Surrogate-model predictions

* R-3m Y2C(0001) on I-42d CuAlS2(110): ML-r2SCAN+rVV10 (remark: this method failed a lab check: work of separation) work of separation W_sep 1.9 J m-2
* MgAg(110) with a cubic La(100) overlayer: ML-r2SCAN+rVV10 work of separation W_sep 1.8 J m-2
* Pt(110) with a LiGa(111) overlayer: ML-r2SCAN+rVV10 work of separation W_sep 4 J m-2
* NbFeSb(110) with a KDyS2(10-14) overlayer: ML-r2SCAN+rVV10 work of separation W_sep 1.2 J m-2
* Pt(001) on NbN(001) (rock salt structure): ML-r2SCAN+rVV10 (remark: this method has passed no lab check, and failed one on pairs that react) work of separation W_sep 3.7 J m-2
* Au(001) in contact with B-terminated aluminium diboride-structured TiB2(0001): ML-r2SCAN+rVV10 (remark: this method has passed no lab check, and failed one on pairs that react) work of separation W_sep 2.9 J m-2
* Rh2S3(010) with an AuBr(001) overlayer: ML-r2SCAN+rVV10 work of separation W_sep 0.2 J m-2
* InGaN2(010) [wurtzite (10-10)] with an InPO4(010) overlayer: ML-r2SCAN+rVV10 work of separation W_sep 2.6 J m-2
* Mo3Ge(100) with a Co2Si(100) overlayer: ML-r2SCAN+rVV10 work of separation W_sep 5.5 J m-2
* Gd2Sn2O7(110) with a Rh2O3(010) overlayer: ML-r2SCAN+rVV10 work of separation W_sep 1.3 J m-2
* P4/nmm AgLaOS(001) on C2/c Ta2O5(100): ML-r2SCAN+rVV10 work of separation W_sep 0.8 J m-2
* Pnma PrScO3(001) on P-4m2 Ga2AsP(112) [zincblende (110)]: ML-r2SCAN+rVV10 work of separation W_sep 1.4 J m-2